Machine-learning estimates, not calculations

Formula	Space group	Case	Method	Remark	(+1/-1) level relative to the valence band maximum [eV]
HfO2	Pca21	Y on Hf's site next to interstitial O	estimated HSE	shallow levels aren't counted	1.15